crystal & space group & case & theory & remark & result \\
\hline
crystalline AgPt–amorphous ZrO$_2$ interface, with 4.5 O/nm² at the interface & - & - & ML-DFT-r2SCAN & a learned potential made the glass & unrelaxed W$_{sep}$ 2.37 J m-2 \\
Tm$_3$Mn$_2$Be$_{12}$Cu & Pm & (001) face & ML-DFT-PBEsol & - & surface energy γ 2.14 J m-2 \\
Cu$_2$ScInO$_4$ & P2$_1$/m & - & ML-DFT-r2SCAN & - & estimated E$_{gap}$ 1.32 eV \\
WSe$_2$ monolayer covered by amorphous Hf$_{0.6}$Ho$_{0.4}$O$_{1.8}$ & - & - & ML-r2SCAN with hybrid band edges & a learned potential made the glass; this method failed a lab check; 4f levels left out & conduction band offset (insulator relative to the semiconductor) 2.14 eV \\
Y$_9$Nb$_3$O$_2$ & P$\bar{3}$m1 & - & ML-DFT-r2SCAN & - & compression modulus 72 GPa \\
Am5Mo2O12 & C2/m & (11-2) surface & ML-DFT-r2SCAN & - & surface energy γ 0.93 J m-2 \\
KCrV2O7 & P2/c & (010) surface & ML-r2SCAN+U & - & VBM depth below vacuum 5.38 eV \\
Y$_6$Se$_2$S$_3$ & C2/m & - & ML-r2SCAN+rVV10 & - & formation energy from the elements -2.00 eV/atom \\